# Predictions of a model fitted to DFT (not calculations)

## C6H6N4Bi2 [#14]
ML-r2SCAN+rVV10 results
maximum longitudinal phonon frequency at the Gamma point: 3434 cm⁻¹

## K3MoF7 [#8]
ML-r2SCAN+U results
maximum longitudinal phonon frequency at the Gamma point: 587 cm⁻¹

## Na2SnMoO6 [#14]
ML-r2SCAN results
maximum longitudinal phonon frequency at the Gamma point: 855 cm⁻¹

## MgNi3O4 [I212121]
ML-r2SCAN results
maximum longitudinal phonon frequency at the Gamma point: 606 cm⁻¹

## VSbO5 [C2/c]
ML-r2SCAN results
maximum longitudinal phonon frequency at the Gamma point: 1025 cm⁻¹

## Ca4Sb2O [I4/mmm]
ML-r2SCAN results
maximum longitudinal phonon frequency at the Gamma point: 403 cm⁻¹

## Ba4CoMn2O12 [#166]
ML-r2SCAN+U results
maximum longitudinal phonon frequency at the Gamma point: 744 cm⁻¹

## YZnB3O7 [Cmme]
ML-r2SCAN+U results
maximum longitudinal phonon frequency at the Gamma point: 1311 cm⁻¹

## In4Po3Te3S4 [#13]
ML-r2SCAN results
maximum longitudinal phonon frequency at the Gamma point: 322 cm⁻¹

## Sn2BrF3 [#20]
ML-r2SCAN results
maximum longitudinal phonon frequency at the Gamma point: 466 cm⁻¹

## BaFeS3 [#9]
ML-r2SCAN results
maximum longitudinal phonon frequency at the Gamma point: 435 cm⁻¹

## CsRbCo2F6 [#59]
ML-r2SCAN+U results
maximum longitudinal phonon frequency at the Gamma point: 494 cm⁻¹

## Sr2CaSe3 [Immm]
ML-r2SCAN+rVV10 results
maximum longitudinal phonon frequency at the Gamma point: 234 cm⁻¹

## Sc2Al4WO12 [#148]
ML-r2SCAN results
maximum longitudinal phonon frequency at the Gamma point: 867 cm⁻¹

## C2Ag10N2O12S4Zn3 [#15]
ML-r2SCAN+rVV10 results
maximum longitudinal phonon frequency at the Gamma point: 1599 cm⁻¹

## CuIn2PSe2 [#119]
ML-r2SCAN+rVV10 results
maximum longitudinal phonon frequency at the Gamma point: 329 cm⁻¹

## Rb2CdBr2Cl2 [I4/mmm]
ML-r2SCAN+rVV10 results
maximum longitudinal phonon frequency at the Gamma point: 266 cm⁻¹

## Sr10Zn10Te3Se2S5O10 [#36]
ML-r2SCAN results
maximum longitudinal phonon frequency at the Gamma point: 593 cm⁻¹

## RaCuTe2O7 [#40]
ML-r2SCAN results
maximum longitudinal phonon frequency at the Gamma point: 769 cm⁻¹

## spinel ZnSc2O4
ML-r2SCAN results
maximum longitudinal phonon frequency at the Gamma point: 673 cm⁻¹

## Na3Co(HPO4)(PO4)(OH) [C2/m]
ML-r2SCAN results
maximum longitudinal phonon frequency at the Gamma point: 3321 cm⁻¹

## LiMgAs [#119]
ML-r2SCAN results
maximum longitudinal phonon frequency at the Gamma point: 379 cm⁻¹

## Ca3Ga2As4 [P1]
ML-r2SCAN+rVV10 results
maximum longitudinal phonon frequency at the Gamma point: 288 cm⁻¹

## SrMgZnF6 [#163]
ML-r2SCAN results
maximum longitudinal phonon frequency at the Gamma point: 534 cm⁻¹

## CaSeS2 [#113]
ML-r2SCAN+rVV10 results
maximum longitudinal phonon frequency at the Gamma point: 387 cm⁻¹

## Ra3AgF7 [#63]
ML-r2SCAN results
maximum longitudinal phonon frequency at the Gamma point: 387 cm⁻¹

## NiCl2 [R-3m]
ML-r2SCAN+U+rVV10 results
maximum longitudinal phonon frequency at the Gamma point: 303 cm⁻¹

## Ca4As2O [#139]
ML-r2SCAN results
maximum longitudinal phonon frequency at the Gamma point: 475 cm⁻¹

## KBa3POTe [#107]
ML-r2SCAN results
maximum longitudinal phonon frequency at the Gamma point: 344 cm⁻¹

## CoV2O6 [#12]
ML-r2SCAN+U results
maximum longitudinal phonon frequency at the Gamma point: 983 cm⁻¹

## C13H10O4 [#2]
ML-r2SCAN results
maximum longitudinal phonon frequency at the Gamma point: 3346 cm⁻¹

## LiSnO(PO4) [#15]
ML-r2SCAN results
maximum longitudinal phonon frequency at the Gamma point: 1166 cm⁻¹